Surrogate-model predictions

sapphire (Al2O3), Ag on Al's site next to interstitial Cu | ML-predicted HSE06 (remark: shallow levels aren't counted) | charge transition level (0/-1) below the conduction band minimum 4.4 eV